{"compound": "a-Si0.75Ti0.25O1.263N0.491", "method": "an ML model of a learned potential", "ρ_mass [g/cc]": 2.8}
{"compound": "I4/m Ti4O5(101) on P-6m2 WN(10-12)", "method": "ML-r2SCAN+rVV10", "remark": "this method failed a lab check", "work of separation [J/m2]": 4.8}